At the ML-HSE06 level, Cd$_{2}$InPS$_{2}$ in P6$_{3}$/mmc, hexagonal shows a formation energy of -0.54 eV/atom. At the ML-r2SCAN level, GdMgScO$_{4}$ in Pnma, orthorhombic shows an electron effective mass m* of 1.50 m_e. According to ML-r2SCAN, the (110) surface of Hf$_{2}$VTc in Fm-3m, cubic has a work function of 4.29 eV. At the ML-r2SCAN level, BeMo on amorphous HfO2 (remark: a learned potential made the glass) shows an unrelaxed interfacial separation energy per unit area of 2.98 J/m^2. According to ML-r2SCAN with HSE06 band edges, a N$_\text{O}$ center in WO$_{3}$ in Pna2$_{1}$, orthorhombic (under the most favorable growth conditions for the defect) (remark: further charges may be stable) has a defect formation enthalpy with the Fermi energy at midgap of 2.99 eV. According to ML-r2SCAN, U$_{3}$Al$_{4}$Zn$_{5}$P$_{2}$ in Pbca, orthorhombic has an estimated band gap E$_{g}$ of 0.00 eV. According to ML-r2SCAN, ScY in contact with amorphous Al$_{2}$O$_{3}$ (remark: a learned potential made the glass) has an unrelaxed interfacial separation energy per unit area of 4.36 J/m^2. According to ML-r2SCAN, a Vac$_\text{Ge}^{0}$ center in CaLa$_{2}$GeO$_{6}$ in P2$_{1}$/c, monoclinic (Ge-rich chemical potentials) has a ΔE$_{f}$ of 10.11 eV. At the ML-r2SCAN with HSE06 band edges level, a S$_\text{As}$ center in LaZnAsO in P4/nmm, tetragonal (remark: further charges may be stable) shows a transition level ε(+/0) measured from the VBM of 1.28 eV. At the ML-r2SCAN level, crystalline NbPtC2 on amorphous ZrO2 (remark: a learned potential made the glass; this method failed a lab check) shows a WF_eff of 4.38 eV. According to ML-HSE06, a Rb$_\text{Au}$ center in RbAuSe$_{3}$ in C2/c, monoclinic (remark: further charges may be stable) has a transition level ε(0/-) measured from the VBM of 1.37 eV. At the ML-r2SCAN+rVV10 level, the (011) surface of LiSCN in Pnma shows an ionization potential (IP) of 6.21 eV. According to ML-HSE06 + SOC, Al0.125Ga0.875As0.8125P0.1875/AlAs0.6875P0.3125 on InP(110) (remark: this method failed a lab check) has a conduction-band edge of AlAs$_{0.6875}$P$_{0.3125}$ above that of Al$_{0.125}$Ga$_{0.875}$As$_{0.8125}$P$_{0.1875}$ of 0.35 eV. According to ML-r2SCAN+rVV10, non-crystalline SiTiLaAlO$_{x}$N$_{y}$ (Si:Ti:La:Al = 44:31:14:11, O:N = 45:55) (remark: a learned potential made the glass) has an elastic modulus of 141 GPa. According to ML-r2SCAN, BeSi4Se6O3 in Cc has an estimated band gap E$_{g}$ of 3.00 eV. According to ML-r2SCAN+U, NiMn2Ti3(PO4)6 in R3 has a bulk modulus K of 137 GPa. According to ML-r2SCAN+rVV10, the (10-17) surface of HgTl$_{2}$S in R-3m, rhombohedral has a specific surface energy of 0.31 J/m^2. According to ML-r2SCAN, HfCN in I4/mmm, tetragonal has an estimated band gap E$_{g}$ of 0.00 eV. According to ML-r2SCAN, Zn$_{2}$MoO$_{4}$(TeO$_{3}$) in P2$_{1}$, monoclinic has a bulk modulus K of 50.0 GPa. At the ML-r2SCAN level, CsRbCr$_{2}$O$_{7}$ in C2/c, monoclinic (remark: without LO-TO splitting) shows a highest Γ-point phonon frequency of 1023 cm^-1. According to ML-HSE06 + SOC, an In$_{0.1875}$Ga$_{0.8125}$As$_{0.9375}$Sb$_{0.0625}$/SiGe (Ge content 87.5%) heterostructure (substrate: In$_{0.8125}$Al$_{0.1875}$As(001)) (remark: this method failed a lab check) has a conduction-band edge of Si$_{0.125}$Ge$_{0.875}$ above that of In$_{0.1875}$Ga$_{0.8125}$As$_{0.9375}$Sb$_{0.0625}$ of 0.08 eV. According to ML-r2SCAN+U, Li$_{2}$MnGeO$_{4}$ in Pc, monoclinic has an electron effective mass m* of 0.48 m_e. At the ML-HSE06 + SOC level, an InAsP (P content 6.25%)/In$_{0.1875}$Al$_{0.6875}$Ga$_{0.125}$As heterostructure (substrate: InP(110)) (remark: this method failed a lab check) shows a valence-band edge of InAs$_{0.9375}$P$_{0.0625}$ above that of In$_{0.1875}$Al$_{0.6875}$Ga$_{0.125}$As of 0.43 eV. At the ML-r2SCAN+rVV10 with HSE06 band edges level, TiN(001) on Ta3N5(011) (pseudobrookite structure) shows a Schottky barrier to the conduction band of -0.01 eV. At the ML-r2SCAN level, the (20-1) surface of Na2CoGa2O6 in C2/m shows an ionization potential (IP) of 4.93 eV. At the ML-HSE06 + SOC level, In0.8125Al0.1875As0.4375P0.5625/In0.5625Al0.125Ga0.3125As0.875Sb0.125 on In0.035Al0.965As(001) (remark: this method failed a lab check) shows a valence-band edge of In$_{0.8125}$Al$_{0.1875}$As$_{0.4375}$P$_{0.5625}$ above that of In$_{0.5625}$Al$_{0.125}$Ga$_{0.3125}$As$_{0.875}$Sb$_{0.125}$ of -0.49 eV. According to ML-r2SCAN, Na$_{3}$LiCa$_{4}$P$_{4}$S$_{12}$ in P2$_{1}$/c, monoclinic has an effective mass of holes of 2.71 m_e. At the ML-r2SCAN+rVV10 level, tetragonal ZnGeAs$_{2}$(110) with an orthorhombic YCuS$_{2}$(100) overlayer (remark: this method failed a lab check) shows an ideal work of separation of 0.63 J/m^2. According to ML-r2SCAN+rVV10, the (011) surface of PbSiF$_{6}$ in P-1, triclinic (from the bulk band edges) has an ionization potential (IP) of 9.24 eV. At the ML-r2SCAN+rVV10 level, K2CdTe2 in Ibam (temperature: 300) shows an average LTC at 300 K excluding isotope scattering, from r2SCAN Boltzmann transport calculations of 0.77 W m⁻¹ K⁻¹. At the ML-r2SCAN level, the (001) surface of Zr$_{5}$B$_{4}$ in Pmmm, orthorhombic shows a specific surface energy of 1.66 J/m^2. According to ML-r2SCAN on a learned potential's paths, oxygen diffusion via vacancies in In$_{6}$MoO$_{12}$ in P2$_{1}$/m, monoclinic (ion charge: -2, path: the easiest) has a migration barrier of 0.82 eV.